Crystal & Functional & Remark & Valence band discontinuity ΔE$_v$ (positive if higher in In$_{0.0625}$Ga$_{0.9375}$As$_{0.6875}$P$_{0.3125}$) [eV] \\
\hline
In0.0625Ga0.9375As0.6875P0.3125/GaAs on GaAs(110) & ML-HSE06+SOC & this method failed a lab check & -0.10 \\